Machine-learning estimates, not calculations

formula  system  method  remark  triple acceptor level (-2/-3) above Ev [eV]
monoclinic hafnium(IV) oxide  pair made of a substitutional rhenium impurity at the hafnium site and a substitutional aluminum impurity at the hafnium site  surrogate hybrid DFT (HSE06)  shallow levels aren't counted  5.27